Machine-learning estimates, not calculations

fcc Ir, S substituting Ir and migrating via a Ir vacancy | surrogate r2SCAN | activation energy for migration: 1.68 eV
HfO2 in Pca21, Be on Hf moving with a neighbouring V_Hf [-6], polar orthorhombic | ML-r2SCAN | migration barrier: 1.93 eV
monoclinic ZrO2, C-on-O substitution and an extra O atom between lattice sites on neighbouring sites | ML-predicted HSE06 | charge-conserving binding energy for C_O(+4) + O_i(0) → C_O–O_i(+4): 4.41 eV
zinc-blende GaAs, nearest-neighbor pair of a potassium interstitial and phosphorus in place of one arsenic atom | ML-predicted HSE06 | binding energy, neutral complex from neutral partners: -0.01 eV
AlN, C atom at an interstitial site with charge +4, wurtzite | ML-estimated HSE06 | hopping barrier for long-range diffusion: 2.04 eV
alpha-quartz SiO2 in P3221, Al on Si's site next to Li on Si's site | estimated HSE06 (remark: shallow levels aren't counted) | transition level above valence band (0/-1): 2.34 eV
3C-SiC, nearest-neighbor pair of indium replacing a silicon atom and an aluminum atom occupying a silicon site | ML-estimated HSE06 | binding energy of the complex formed via Al_Si(-1) + In_Si(-1) → Al_Si–In_Si(-2): -0.49 eV
HfZrO4 in Pc, substitutional Ba on the Hf site directly beside Mg on the Hf sublattice, an ordered alloy | surrogate HSE06 | binding energy of the complex formed via Ba_Hf(0) + Mg_Hf(+1) → Ba_Hf–Mg_Hf(+1): 1.76 eV
BAs in F-43m, Be migration by the vacancy mechanism, zinc-blende, on B's site, paired with a vacancy of B, charge -4 | ML-estimated r2SCAN | activation energy for migration: 3.38 eV
In2O3, mobile interstitial Cd [+2], bixbyite | estimated r2SCAN | migration barrier: 0.82 eV
InGaZnO4 in P2/m, As_O-Zn_Ga complex, an ordered alloy | ML-predicted HSE06 (remark: shallow levels aren't counted) | -1/-2 ionization level above the VBM: 2.81 eV
2H-MoS2, Ti_Mo-Zn_Mo pair | ML-estimated HSE06 (remark: shallow levels aren't counted) | (-2/-3) level measured from the valence band maximum: 1.22 eV
β-Ga2O3, complex of a Ti_Ga substitution and a gallium atom at an interstitial site | ML-estimated HSE06 (remark: shallow levels aren't counted) | thermodynamic +3/+1 level above the valence band: 3.63 eV
SiGe, ordered as zinc blende (the real alloy is random), extra Co atom between lattice sites as a nearest neighbour of one Fe atom in an interstitial position | ML-estimated HSE06 | binding energy (positive if they attract) (between neutral defects): 0.34 eV
zircon, ZrSiO4, nearest-neighbour configuration of Re at a site normally held by Zr and one Al atom in place of a host Si atom | surrogate HSE06 | pair binding energy at total charge -1: 0.16 eV
alpha-Al2O3 in R-3c, Li_Al-Zn_Al complex | ML-estimated HSE06 | binding energy associated with Li_Al(0) + Zn_Al(0) → Li_Al–Zn_Al(0): 0.54 eV
SnO2 in P42/mnm, +3 state of interstitial Fe atoms, rutile | ML-r2SCAN | rate-limiting migration barrier: 0.6 eV
C in Fd-3m, complex of Mg at a C site and a K interstitial | ML-HSE06 (remark: shallow levels aren't counted) | ε(0/-1) above the valence band maximum: 2.42 eV
wurtzite BeO, Ca on the Be sublattice immediately neighbouring a single Si atom replacing O | ML-HSE06 | pair binding energy (Ca_Be(0) + Si_O(-1) → Ca_Be–Si_O(-1)): 1.07 eV
zinc-blende CdTe, nearest-neighbor pair of substitutional P on the Te sublattice and Be replacing a Cd atom | ML-estimated HSE06 | pair binding energy (Be_Cd(0) + P_Te(-1) → Be_Cd–P_Te(-1)): -0.05 eV
fcc Ag, Pd_Ag–V_Ag pair | ML-r2SCAN | migration barrier: 0.76 eV
cuprite Cu2O, Ga_Cu-V_Cu pair | ML-predicted HSE06 (remark: shallow levels aren't counted) | +1/0 level, VBM-referenced: 1.51 eV
diamond cubic Si in Fd-3m, interstitial cobalt beside platinum at a silicon site | estimated HSE06 | binding energy associated with Pt_Si(0) + Co_i(+1) → Pt_Si–Co_i(+1): 0.63 eV
zinc-blende ZnSe, I_int in charge state -1 | ML-HSE06 | energy barrier for diffusion (excluding formation): 0.83 eV
A-La2O3, V_O defect adjacent to Na occupying one La site | ML-predicted HSE06 (remark: shallow levels aren't counted) | location of ε(-2/-4) above the valence band edge: 5.25 eV
zinc-blende BN, La_B-V_N complex | ML-predicted HSE06 (remark: shallow levels aren't counted) | transition level above valence band (0/-1): 4.23 eV
NiSi in Pnma, Pd migration by the vacancy mechanism, orthorhombic, on Si's site, paired with a vacancy of Si | ML-predicted r2SCAN | long-range migration barrier: 1.78 eV
GaSb (gallium(III) antimonide), vanadium interstitial complexed with substitutional N on the Sb site | ML-predicted HSE06 hybrid DFT (remark: shallow levels aren't counted) | (0/+1) CTL above the VBM: 0.46 eV
zinc-blende GaP in F-43m, substitutional Te on the P sublattice paired with an extra, interstitial Mn atom | estimated HSE06 | binding energy of the pair in charge state 0: 0.51 eV
germanium, Si(Ge) diffusing via V(Ge) [-2] | ML-estimated r2SCAN | migration barrier: 1.28 eV
TaN, substitutional Al on the N sublattice diffusing with a N vacancy, WC-type | ML-estimated r2SCAN | energy barrier for diffusion (excluding formation): 4.93 eV
TiO2 in P42/mnm, migration of interstitial Cr, rutile, charge +1 | ML-predicted r2SCAN | long-range migration barrier: 1.01 eV